A machine-learned model estimated all of the following values to approximate the stated functional; they are not calculations or measurements. Some random noise has been added.

In estimated HSE06, the binding energy (positive if they attract) (between neutral defects) associated with the N_Si-Cd_Si associate in diamond cubic Si is 2.3 eV.
Estimated HSE06 | Cu on Si's site next to interstitial W in zinc-blende SiGe (F-43m, an ordered alloy) | binding energy (positive if they attract) (between neutral defects) | 1.76 eV
This section concerns Sr on Si's site next to interstitial Sc in zinc-blende SiGe (F-43m, an ordered alloy), whose binding energy of the complex (positive if bound) for neutral defects in estimated HSE06 is 2.68 eV.
Note on an interstitial Ag atom held at a cluster of one S substituted next to a vacancy in diamond cubic elemental silicon (Fd3̄m, cubic): incremental binding energy (separate cluster and interstitial minus the combined complex, all neutral) with estimated HSE06 is 4.3 eV.
For the complex binding energy (positive means attraction) for neutral pair from neutral constituents of As on Si's site next to interstitial Co in zinc-blende SiGe (F-43m, an ordered alloy), estimated HSE06 yields about 0.4 eV.
For the incremental binding energy (separate cluster and interstitial minus the combined complex, all neutral) for Mn at an interstitial site added to the vacancy-dopant cluster Zn4V in diamond-cubic Ge (Fd-3m), the estimated HSE06 value is about 2.04 eV.
The short answer is that the estimated HSE06 binding energy of the complex (positive means attraction) for neutral pair from neutral constituents for the sulfur–vacancy pair in diamond-cubic germanium (Fd-3m) is 1.6 eV.
We report the estimated HSE06 pairing energy (neutral defects, > 0 is attractive) for Ba on Ge's site next to Zr on Ge's site in diamond-cubic Ge (Fd-3m) as 2.6 eV.
Turning to a P substitutional on Si next to a Na substitutional on Ge (P_Si–Na_Ge) in zinc-blende Si₀.₅Ge₀.₅ (chemically ordered alloy), the estimated HSE06 binding energy Eb (energy released on pairing) for neutral pair from neutral constituents amounts to 2.1 eV.
For a pair made of an Ag interstitial defect and a N interstitial defect in zinc-blende GeSi (F-43m, alloy with ordered site occupancy), we find the estimated HSE06 binding energy (positive if they attract) (between neutral defects) to be about 1.2 eV.
The estimated HSE06 result for the trap binding energy (last interstitial only, all species neutral, positive if trapped) of the defect in diamond-cubic germanium (Fd-3m, cubic) made by adding the S_i defect to a monovacancy with two Be substituted in its first shell is about 4.8 eV.
Modelling a defect pair of an interstitial vanadium atom and substitutional Fe in diamond-cubic germanium with estimated HSE06, one finds that the Eb (neutral pair from neutral constituents, positive if bound) is 2.7 eV.
With the estimated HSE06 functional, the total binding energy (neutral cluster relative to all its separate neutral parts, positive if bound) for a vacancy decorated with two S and two Te on adjacent substitutional sites in diamond-cubic Ge (#227) works out to about 8.9 eV.
The binding energy of the complex (energy cost of separating the pair) for neutral pair from neutral constituents obtained with estimated HSE06 for vanadium at a substitutional site complexed with the vacancy in α-germanium is 1.91 eV.
Estimated HSE06 binding energy (positive if they attract) (between neutral defects) for Cl_{Si}–Na_{Si} in diamond cubic silicon (#227): 3.86 eV.
